Machine-learning estimates, not calculations

With estimated r2SCAN+rVV10, we obtain for Ag₂SO₄(011) covered by VH₂(110) (remark: this method failed a lab check: work of separation) a work of separation of 1.63 J/m².
With estimated r2SCAN+rVV10, we obtain for I4/mmm TiH2(101) on R-3m SnSb2Te4(0001) (remark: this method failed a lab check: work of separation) a work of separation of 0.64 J/m².